Estimates for ideal, clean interfaces

[ML-estimated r2SCAN+rVV10] cubic TiIr3(100)/tetragonal NbP(001) stack: interfacial work of separation = 5.48 J/m^2
[ML-estimated r2SCAN+rVV10] P21/m ZrTe3(001) on I4/mmm ZrAl3(101): interfacial work of separation = 1.37 J/m^2
[ML-estimated r2SCAN+rVV10] cubic HfPdSn(110)/hexagonal BeO(11-20) stack: interfacial work of separation = 0.92 J/m^2
[ML-estimated r2SCAN+rVV10] fcc Co(110)/hexagonal NdGa2(10-11) stack: interfacial work of separation = 3.32 J/m^2
[ML-estimated r2SCAN+rVV10] tetragonal Co2B(101)/hexagonal Cr2AlC(0001) stack: interfacial work of separation = 5.49 J/m^2
[ML-estimated r2SCAN+rVV10] orthorhombic TaNi3(001)/tetragonal GeO2(101) stack (remark: this method failed a lab check: work of separation): interfacial work of separation = 2.55 J/m^2
[ML-estimated r2SCAN+rVV10] cubic AlP(110)/rhombohedral CsICl2(01-12) stack: interfacial work of separation = 0.85 J/m^2
[ML-estimated r2SCAN+rVV10] fcc Pd(110)/half-Heusler YPtSb(110) stack (remark: this method failed a lab check: work of separation): interfacial work of separation = 3.26 J/m^2
[ML-estimated r2SCAN+rVV10] hexagonal NbN(10-10)/trirutile MgSb2O6(001) stack (remark: this method failed a lab check: work of separation): interfacial work of separation = 1.98 J/m^2
[ML-estimated r2SCAN+rVV10] Ir(001) bonded to PbO(001) (litharge structure) (remark: this method failed a lab check: a work of adhesion's change between two substrates): interfacial work of separation = 1.3 J/m^2
[ML-estimated r2SCAN+rVV10] fcc Au(111)/rhombohedral LaCuO2(11-20) stack (remark: this method failed a lab check: work of separation): interfacial work of separation = 1 J/m^2
[ML-estimated r2SCAN+rVV10] Li(110) bonded to ZrSi(111) (FeB structure) (remark: this method has passed no lab check, and failed one on pairs that react): interfacial work of separation = 1.89 J/m^2